Approximate values from a learned model for known or invented materials (not calculations)

With ML-r²SCAN, we obtain for Pd$_2$AgCo (space group R3m, rhombohedral) an imaginary part of the dielectric constant due to interband transitions at 0.5 eV of 64.
With ML-r²SCAN, we obtain for Y2Al3Sn5SbPd2 (space group P-6m2) an imaginary part of the dielectric constant due to interband transitions at 0.5 eV of 76.
With ML-r²SCAN, we obtain for Mg$_4$Ga$_3$ (space group P$\bar{3}$, trigonal) an imaginary part of the dielectric constant due to interband transitions at 0.5 eV of 112.
Calculations on LaTiNi$_4$ (space group F$\bar{4}$3m, cubic) with ML-r²SCAN yield an imaginary part of the dielectric constant due to interband transitions at 0.5 eV of 84.
Calculations on Ta4ZnSi (space group P4/mcc) with ML-r²SCAN yield an imaginary part of the dielectric constant due to interband transitions at 0.5 eV of 46.
Calculations on ScMgPdZn (space group Cm) with ML-r²SCAN yield an imaginary part of the dielectric constant due to interband transitions at 0.5 eV of 89.
With ML-r²SCAN, we obtain for Sc6AuRh4 (space group Cmcm) an imaginary part of the dielectric constant due to interband transitions at 0.5 eV of 88.
Calculations on BiTa$_2$S$_7$ (space group C2/m, monoclinic) with ML-r²SCAN+rVV10 yield an imaginary part of the dielectric constant due to interband transitions at 0.5 eV of 6.
With ML-r²SCAN, we obtain for Zn2YIn (space group Fm-3m) an imaginary part of the dielectric constant due to interband transitions at 0.5 eV of 21.
Calculations on NaHg$_8$ (space group P6/mmm, hexagonal) with ML-r²SCAN yield an imaginary part of the dielectric constant due to interband transitions at 0.5 eV of 46.
Calculations on Mg$_5$RhPt$_6$ (space group Immm, orthorhombic) with ML-r²SCAN yield an imaginary part of the dielectric constant due to interband transitions at 0.5 eV of 87.
Calculations on Ba2SrTiTl6Pd3Rh2 (space group R-3m) with ML-r²SCAN yield an imaginary part of the dielectric constant due to interband transitions at 0.5 eV of 55.
Calculations on Y10Ga3Si3Sn6Ge (space group P-1) with ML-r²SCAN yield an imaginary part of the dielectric constant due to interband transitions at 0.5 eV of 47.
Calculations on Y$_4$ScZnNi$_2$ (space group R$\bar{3}$m, rhombohedral) with ML-r²SCAN yield an imaginary part of the dielectric constant due to interband transitions at 0.5 eV of 71.
Calculations on Li$_5$Mg$_6$Ga$_4$Ag$_3$Pb$_3$ (space group R$\bar{3}$, rhombohedral) with ML-r²SCAN yield an imaginary part of the dielectric constant due to interband transitions at 0.5 eV of 71.
With ML-r²SCAN, we obtain for La$_2$Au$_3$Al$_4$Sn (space group P$\bar{4}$m2, tetragonal) an imaginary part of the dielectric constant due to interband transitions at 0.5 eV of 56.
Calculations on La$_2$Mg$_{12}$In$_7$Ga$_{36}$ (space group P4/mmm, tetragonal) with ML-r²SCAN yield an imaginary part of the dielectric constant due to interband transitions at 0.5 eV of 176.
With ML-r²SCAN, we obtain for YAuLa (space group P6$_3$/mmc, hexagonal) an imaginary part of the dielectric constant due to interband transitions at 0.5 eV of 48.
Calculations on Mg$_{15}$In$_2$Ag$_4$Rh (space group P4/mmm, tetragonal) with ML-r²SCAN yield an imaginary part of the dielectric constant due to interband transitions at 0.5 eV of 100.
With ML-r²SCAN, we obtain for RhCu2PtGe2 (space group Pmc21) an imaginary part of the dielectric constant due to interband transitions at 0.5 eV of 54.
Calculations on HfRhIn (space group P-62m) with ML-r²SCAN yield an imaginary part of the dielectric constant due to interband transitions at 0.5 eV of 38.
Calculations on NiIr2InB (space group P4/mmm) with ML-r²SCAN yield an imaginary part of the dielectric constant due to interband transitions at 0.5 eV of 36.
Calculations on Zr$_2$TiGa$_8$Fe$_4$Pb$_3$ (space group F$\bar{4}$3m, cubic) with ML-r²SCAN yield an imaginary part of the dielectric constant due to interband transitions at 0.5 eV of 68.
Calculations on Ca$_2$Cu$_2$Ni$_5$Sb$_2$Te$_8$ (space group Pnnm, orthorhombic) with ML-r²SCAN+rVV10 yield an imaginary part of the dielectric constant due to interband transitions at 0.5 eV of 36.
Calculations on Y4SeS2 (space group R-3m) with ML-r²SCAN+rVV10 yield an imaginary part of the dielectric constant due to interband transitions at 0.5 eV of 54.
With ML-r²SCAN, we obtain for LaPd$_3$Zn$_2$ (space group P6/mmm, hexagonal) an imaginary part of the dielectric constant due to interband transitions at 0.5 eV of 44.
Calculations on Nb$_6$GeBi (space group Pm$\bar{3}$, cubic) with ML-r²SCAN yield an imaginary part of the dielectric constant due to interband transitions at 0.5 eV of 84.
With ML-r²SCAN, we obtain for Sc$_4$AgIr$_2$Cu (space group R$\bar{3}$m, rhombohedral) an imaginary part of the dielectric constant due to interband transitions at 0.5 eV of 69.
Calculations on Ba$_2$MgCo$_4$As$_3$ (space group P$\bar{4}$m2, tetragonal) with ML-r²SCAN yield an imaginary part of the dielectric constant due to interband transitions at 0.5 eV of 35.
With ML-r²SCAN, we obtain for K3Cr15Te4Rh3Au4 (space group P63/mmc) an imaginary part of the dielectric constant due to interband transitions at 0.5 eV of 23.
Calculations on Ta4TiV4Si9C3 (space group C2/c) with ML-r²SCAN yield an imaginary part of the dielectric constant due to interband transitions at 0.5 eV of 64.
Calculations on MgPd5Si2 (space group Immm) with ML-r²SCAN yield an imaginary part of the dielectric constant due to interband transitions at 0.5 eV of 61.